ML estimates for possibly hypothetical materials (not first-principles results)

crystal; functional; energy per unit interface area [J/m²]
Au3In on Ge(111); ML-DFT (r2SCAN); 0.35
VP4/Ge(111); ML-DFT (r2SCAN); 0.99
YNi3/4H-SiC(0001); ML-DFT (r2SCAN); 1.09
CoZn13/diamond(111); ML-DFT (r2SCAN); 3.37